Values estimated by a neural network:

Calculations on β-Ga2O3/β-ScGaO3, (−201) orientation, at the in-plane lattice constant of β-Al1.25Ga0.75O3 with an ML model of a dielectric-dependent hybrid + SOC (remark: this method failed a lab check) yield a conduction band discontinuity ΔEc (positive if higher in the second layer) of 1.1 eV.